Surrogate-model predictions for possibly hypothetical materials (not calculations):

Compound  Space group  Case  Functional  Remark  (0/-) defect level above the top of the valence band [eV]
rhombohedral Li3GeS2  R-3m  S_Li  ML-r2SCAN+rVV10 with HSE06 band edges  further charges may be stable  0.64
Mg2SnAs2Se  I-4m2  Ir on Se's site  ML-r2SCAN+rVV10 with HSE06 band edges  further charges may be stable  0.69